Estimates, from a fitted model

Columns: ML-estimated electronic permittivity; ML-estimated formation enthalpy [eV/atom]; ML-estimated band-gap energy [eV]; ML-estimated Debye temperature θ_D [K]
Rb3Co2F9 2.18 -2.6 2.70 237
SiBi12Se20 18.6 -0.33 0.65 163
HgGeP2Se8 7.3 -0.23 1.94 170
Pb0.69Sn0.31Te 37.4 -0.34 0.12 178
TlCl3 3.59 -0.8 3.41 123
Y6ZnGa2S13 5.7 -1.9 2.86 321
NaTeCl5 3.52 -1.1 3.09 164
Li2Al2TeSe6 6.1 -0.9 2.06 221
ReKCl4O2 3.53 -1.3 2.33 147
Er2Te2O 8.0 -2.4 1.31 202
Na2S0.8Se0.2 3.38 -1.3 2.37 343
Ca2BeP2 7.7 -1.1 1.82 451
Ag4P2O7 3.36 -1.5 3.17 228
In0.15Al0.85As (space group F-43m, cubic) 8.5 -0.54 2.18 356
Li4CaN6H12 2.65 -0.50 4.24 508
Al0.9In0.1N 4.34 -1.5 4.96 820
Rb3MnCl7 3.17 -1.7 1.71 161
Al0.1Ho1.9GeO5 3.44 -3.3 5.56 396
Fe2Rb3Cl7 2.77 -1.8 3.21 198
Zr3MoO8 5.4 -3.3 2.15 528
SbF5 2.03 -2.3 6.38 234
In3PSb4 19.7 -0.12 0.41 191
SbP 23.7 -0.04 0.82 253
InRbO2 3.66 -1.8 3.63 358
Al0.6016Zn0.0384In0.13Ga0.23N 4.58 -1.2 4.01 691
W3Mn2O8 5.5 -2.0 1.67 384
CaLaNb3O10 4.78 -3.2 3.71 445
F9PSr2 1.95 -3.7 10.12 326
BZnAsO 6.9 -1.1 2.05 368
Al3Rh3WO12 5.8 -2.2 2.06 569
ScBr3 3.78 -2.0 3.95 165
Pb1.83Mg0.81Nb1.19O6.39 5.5 -2.2 3.05 342